* Nb6FeRu [Cm]: ML-DFT (r2SCAN) min. plasma freq. 3.5 eV
* monoclinic La₂O₂Si₂C [C2/m]: ML-DFT (r2SCAN) min. plasma freq. 0.6 eV
* rhombohedral Zr₂WCr [R-3m]: ML-DFT (r2SCAN) min. plasma freq. 2.4 eV
* hexagonal Ba₁₅Li₂Ho₈Al₉Ag₆ [P6/mmm]: ML-DFT (r2SCAN) min. plasma freq. 1.1 eV
* Y2Rh3InSi4 [P-4m2]: ML-DFT (r2SCAN) min. plasma freq. 2.9 eV
* orthorhombic Sc₅B₆ [Immm]: ML-DFT (r2SCAN) min. plasma freq. 2.0 eV
* monoclinic LaAuSi₂ [P2₁/m]: ML-DFT (r2SCAN) min. plasma freq. 2.2 eV
* tetragonal La₂Pt₄Ru₃Sn [P-4m2]: ML-DFT (r2SCAN) min. plasma freq. 2.1 eV
* orthorhombic OsSn₂ [Cmce]: ML-DFT (r2SCAN) min. plasma freq. 2.0 eV
* tetragonal Rh₂AuSi [P4/mmm]: ML-DFT (r2SCAN) min. plasma freq. 4.4 eV
* In4NiPdAu6 [P-3m1]: ML-DFT (r2SCAN) min. plasma freq. 5.5 eV
* triclinic ScBeBi₂ [P-1]: ML-r2SCAN+rVV10 min. plasma freq. 2.1 eV
* tetragonal Ba₃AlSe₅ [I4/mcm]: ML-r2SCAN+rVV10 min. plasma freq. 1.1 eV
* Au2Al5 [C2/c]: ML-DFT (r2SCAN) min. plasma freq. 3.9 eV
* Y2Ag3Pd4Al [P-4m2]: ML-DFT (r2SCAN) min. plasma freq. 3.9 eV
* hexagonal Zr₆RhSe₂ [P-62m]: ML-DFT (r2SCAN) min. plasma freq. 1.9 eV
* monoclinic Fe₆O₅F [C2/m]: ML-DFT (r2SCAN) min. plasma freq. 1.1 eV
* Hf8Nb2Te3P2Se3S6 [C2/c]: ML-DFT (r2SCAN) min. plasma freq. 0.8 eV
* monoclinic Zr₂Se₃Si₄ [P2₁/c]: ML-DFT (r2SCAN) min. plasma freq. 0.8 eV
* hexagonal CaLa₃Cu₆AgRh₁₀ [P6₃mc]: ML-r2SCAN+rVV10 min. plasma freq. 2.2 eV
* Sr2NiZnN [Pmmm]: ML-DFT (r2SCAN) min. plasma freq. 2.2 eV
* orthorhombic Re₃Nb₂Ru [Imma]: ML-DFT (r2SCAN) min. plasma freq. 4.3 eV
* Sc6IrSn2 [P-62m]: ML-DFT (r2SCAN) min. plasma freq. 1.5 eV
* monoclinic Ta₅W [C2/m]: ML-DFT (r2SCAN) min. plasma freq. 6.0 eV